Values estimated by a neural network (not simulated directly):

With ML-DD-RSH-CAM, we obtain for an As antisite on the Se site (AsSe) in ZnAl4As4Se in R3m (remark: further charges may be stable) a (0/−) acceptor level above the valence band of 0.33 eV.

With ML-r2SCAN, we obtain for yttrium rhodium gallium germanide (YRhGa3Ge) in I4mm a plasma frequency ωp of 4.08 eV.

Calculations on Ag3IF2 in C2/m with ML-r2SCAN yield an effective mass of electrons of 0.32 m_0.

Calculations on the (001) surface plane of gold tin telluride (AuSnTe4) in P2/m with ML-r2SCAN+rVV10 yield a workfunction of 5.03 eV.

Calculations on a substitutional Br impurity at the S site (BrS) in FeSbS in P21/c with ML-r2SCAN with HSE06 band edges (remark: further charges may be stable) yield a (+/0) donor level above the valence band of 0.72 eV.

Calculations on GdIn8B15O36 in Cm with ML-r2SCAN yield a shear modulus G of 63 GPa.

With ML-r2SCAN, we obtain for Pb2HIO6 in P1 a mh of 1.96 m_0.

With ML-r2SCAN, we obtain for amorphous Hf57Co43 oxynitride with 15% N (remark: a learned potential made the glass) an ε(0) of 19.0.

With ML-r2SCAN, we obtain for Pu4Mn4Zn4CdGa in Amm2 an enthalpy of formation of -0.23 eV atom⁻¹.

Calculations on the (10-11) surface plane of nickel palladium fluoride (NiPdF6) in R-3 (from the bulk band edges) with ML-HSE06 yield an ionization potential (IP) of 10.83 eV.

With ML-r2SCAN with HSE06 band edges, we obtain for an As antisite on the Ge site (AsGe) in ZnGeAs2 in I-42d (Δμ at the growth limit of lowest defect ΔHf) (remark: further charges may be stable) a formation energy ΔEf with the Fermi level at the center of the bandgap of 0.78 eV.

With ML-r2SCAN+rVV10, we obtain for Ho2O3(100) covered by KBr(100) (remark: this method failed a lab check) a work per unit area to separate the interface into two free surfaces of 0.83 J/m^2.

With ML-r2SCAN+rVV10 with HSE06 band edges, we obtain for the LiNbO2(0001)/PbS(100) heterojunction a hole barrier from LiNbO2 into PbS of 0.99 eV.

With ML-HSE06, we obtain for amorphous Ga2O3-MgO-Y2O3 (molar ratio 61.2:34.7:4.1) (remark: a learned potential made the glass) an estimated electronic gap counting tail states of 4.23 eV.

Calculations on K5PSeO4 in Imm2 with ML-r2SCAN yield a r2SCAN electronic dielectric constant of 2.64.

Calculations on the MnGa(001)/SrTa2O6(101) interface with ML-r2SCAN+rVV10 with HSE06 band edges (remark: this method failed a lab check) yield an electron injection barrier of 0.63 eV.

Calculations on the (100) surface plane of magnesium aluminum nickel telluride (Mg8Al4NiTe2) in I4mm with ML-r2SCAN+rVV10 yield a workfunction of 3.79 eV.

With ML-r2SCAN, we obtain for calcium zirconium sulfide (CaZrS3) in Pnma (remark: without LO-TO splitting) a maximum zone-center phonon frequency (no LO-TO splitting) of 390 cm^-1.

Calculations on the Al0.125Ga0.875As0.375Sb0.625–In0.75Al0.25As0.9375P0.0625 heterointerface, strained to ZnS0.4Te0.6 (110) with ML-HSE06 + spin-orbit coupling (remark: this method failed a lab check) yield a hole barrier from Al0.125Ga0.875As0.375Sb0.625 into In0.75Al0.25As0.9375P0.0625 of 0.56 eV.

Calculations on InI(010) covered by TiIr3(111) with ML-r2SCAN+rVV10 (remark: this method failed a lab check) yield a work per unit area to separate the interface into two free surfaces of 1.39 J/m^2.

Calculations on P4/mmm CoPt(001) on P4/mmm Ca3BN3(110) with ML-r2SCAN+rVV10 with HSE06 band edges (remark: this method failed a lab check) yield an electron injection barrier of 0.39 eV.

Calculations on WSi2 on AlGaAs2(001) with ML-r2SCAN with HSE06 band edges (remark: this method failed a lab check) yield an electron injection barrier of 0.95 eV.

Calculations on potassium manganese oxide (KMn2O4) in P-1 with ML-r2SCAN (remark: without LO-TO splitting) yield a maximum zone-center phonon frequency (no LO-TO splitting) of 650 cm^-1.

With ML-r2SCAN, we obtain for Ag and Zn on each other's sites in Ag13Zn2 in C2/m (charge: 0) a site-exchange energy for two neighboring atoms of -0.04 eV.